Machine-learning estimates, not calculations

low quartz (silicon(IV) oxide), complex of a lithium substitutional on silicon and a boron substitutional on silicon (LiSi–BSi); ML-predicted hybrid DFT (HSE06) (remark: shallow levels aren't counted); (3-/4-) defect level above the top of the valence band: 5.55 eV
ordered Hf0.5Zr0.5O2 in No. 7, complex of an oxygen self-interstitial and a lanthanum substitutional on hafnium (O_i–La_Hf), atomically ordered alloy; ML-hybrid DFT (HSE06) (remark: shallow levels aren't counted); (-/3-) defect level above the top of the valence band: 2.37 eV
wurtzite ZnO in P63mc, As on Zn's site next to Be on Zn's site; surrogate hybrid DFT (HSE06) (remark: shallow levels aren't counted); (2+/+) defect level above the top of the valence band: 1.45 eV
zinc-blende InP in F-43m, C on P's site next to Li on In's site; surrogate hybrid DFT (HSE06) (remark: shallow levels aren't counted); (2-/3-) defect level above the top of the valence band: 1.13 eV
elemental silicon (Si), complex of a carbon interstitial defect and phosphorus at a substitutional site (C_i–P_Si); ML-predicted hybrid DFT (HSE06) (remark: shallow levels aren't counted); (0/-) defect level above the top of the valence band: 0.89 eV
BAs in F-43m, La migration by the interstitial mechanism, zinc-blende, charge +1; ML-DFT (r2SCAN); migration barrier: 2.16 eV
θ-Al2O3 in C2/m, Hf on Al's site next to Na on Al's site; surrogate hybrid DFT (HSE06) (remark: shallow levels aren't counted); (+/0) defect level above the top of the valence band: 0.83 eV
2H-MoS2 in P63/mmc, Nb on Mo's site next to a vacancy of S; surrogate hybrid DFT (HSE06); pair binding energy for Nb_Mo^{-} + v_S^{0} -> (Nb_Mo-v_S)^{-} (energy released on pairing): 0.06 eV
zinc-blende SiGe in F-43m, vacancy of Si next to interstitial Cu, an ordered alloy; surrogate hybrid DFT (HSE06); pair binding energy for neutral pair from neutral constituents (energy released on pairing): 2.03 eV
bromellite (beryllium monoxide), complex of an oxygen vacancy defect and a nitrogen substitutional on oxygen (VO–NO); ML-hybrid DFT (HSE06); pair binding energy for N_O^{-} + v_O^{0} -> (N_O-v_O)^{-} (energy released on pairing): 0.18 eV
rhombohedral lithium metatantalate in No. 161, vacancy-assisted diffusion of substitutional sulfur on oxygen sites, q = +2; estimated DFT (r2SCAN); migration barrier: 2.05 eV
beta-carborundum, complex of a carbon vacancy defect and a chlorine substitutional on carbon (VC–ClC); ML-estimated hybrid DFT (HSE06); pair binding energy for E_F = E_v + E_g/2 (energy released on pairing): -0.03 eV